Predictions of a model fitted to DFT for possibly hypothetical materials:

[ML-DFT-r2SCAN] tetragonal Rb₃Li₂InMo₄O₁₆ (I-42d): arithmetic mean of the phonon frequencies = 352 1/cm
[ML-DFT-r2SCAN] pyrochlore Ca₂Ta₂O₇: arithmetic mean of the phonon frequencies = 342 1/cm